{"compound": "orthorhombic SrNa2K2Cl6", "space_group": "Cmcm, #63", "method": "ML-DFT-r2SCAN", "hole effective mass along [001] [m0]": 3.6}
{"compound": "orthorhombic UInAuSe3", "space_group": "Cmcm, #63", "method": "ML-r²SCAN+rVV10", "hole effective mass along [001] [m0]": 1.91}
{"compound": "rhombohedral SnTm3S6", "space_group": "R-3, #148", "method": "ML-DFT-r2SCAN", "hole effective mass along [001] [m0]": 2.05}
{"compound": "monoclinic SnMg2K2Ge2Sb4", "space_group": "P2_1, #4", "method": "ML-DFT-r2SCAN", "hole effective mass along [001] [m0]": 0.74}
{"compound": "monoclinic Ca7Ge7WSe16", "space_group": "Pm, #6", "method": "ML-r²SCAN+rVV10", "hole effective mass along [001] [m0]": 1.52}
{"compound": "orthorhombic CdCu2GeSe2S2", "space_group": "Fmm2, #42", "method": "ML-DFT-r2SCAN", "hole effective mass along [001] [m0]": 1.02}
{"compound": "trigonal WSc2Ba3O9", "space_group": "P-3m1, #164", "method": "ML-DFT-r2SCAN", "hole effective mass along [001] [m0]": 2.89}
{"compound": "KIn2PS4", "space_group": "I-42m", "method": "ML-DFT-r2SCAN", "hole effective mass along [001] [m0]": 0.89}